Machine-learning estimates, not calculations

At the ML-estimated HSE06 hybrid DFT level, As on O's site next to Fe on Al's site in alpha-Al2O3 in R-3c (remark: shallow levels aren't counted) shows an acceptor ionization energy (0/-) of 3.8 eV.
At the ML-predicted HSE06 hybrid DFT level, Si incorporated on the Y sublattice adjacent to Sc incorporated on the Y sublattice in bixbyite Y2O3 shows a binding energy E_b for Fermi level at the conduction band minimum (positive = bound) of 0.15 eV.
According to ML-predicted HSE06 hybrid DFT, Al on Sr's site next to Ta on Sr's site in tetragonal SrTiO3 in I4/mcm has a binding energy E_b for Fermi level at the host's own trapped hole's level (positive = bound) of 0.15 eV.
According to ML-HSE06 hybrid DFT, Re incorporated on the Al sublattice adjacent to Be incorporated on the Al sublattice in w-AlN has a binding energy E_b for neutral pair from neutral constituents (positive = bound) of 3.01 eV.